Within ML-r2SCAN meta-GGA, the (11-20) rhombohedral MgPdO3 surface (space group R3c, rhombohedral) (from the bulk band edges) is found to have an IP of 7.42 eV.

Within ML-r2SCAN meta-GGA, the (010) orthorhombic ordered Mg0.75Hg0.25Se surface (space group Pmn21, orthorhombic) (from the bulk band edges) is found to have an IP of 6.47 eV.

the (010) monoclinic CdSnAsP surface (space group Cc, monoclinic) (from the bulk band edges) was studied in ML-HSE06 hybrid DFT, where its IP equals 5.36 eV.

the (201) orthorhombic Ag3SbTe3 surface (space group Pnma, orthorhombic) (from the bulk band edges) was studied in ML-HSE06 hybrid DFT, where its IP equals 5.20 eV.

the (101) orthorhombic Zn3MoN4 surface (space group Pbca, orthorhombic) (from the bulk band edges) was studied in ML-HSE06 hybrid DFT, where its IP equals 6.01 eV.

Within ML-r2SCAN meta-GGA, the (012) monoclinic LaCuMgS3 surface (space group P21/m, monoclinic) (from the bulk band edges) is found to have an IP of 4.84 eV.

The (001) surface of CoNO3·3H2O (space group P21/c) (from the bulk band edges) was studied in ML-HSE06 hybrid DFT, where its IP equals 7.94 eV.

Within ML-r2SCAN+rVV10, the (10-17) rhombohedral Cs2KNp3O12 surface (space group R-3m, rhombohedral) (from the bulk band edges) is found to have an IP of 5.86 eV.